These calculated values have been blurred a little, so none is exact

[approximate HSE06] ordered Hf0.5Zr0.5O2 in Pc, no. 7, complex formed by a Sc dopant on a Hf site and a Ta dopant on a Hf site (Sc(Hf)–Ta(Hf)), atomically ordered alloy: trap depth Ec − Et (+/0) = 4.84 eV
[approximate HSE06] zinc-blende GaAs in F-43m, As on Ga's site next to O on As's site: trap depth Ec − Et (+/-) = 0.23 eV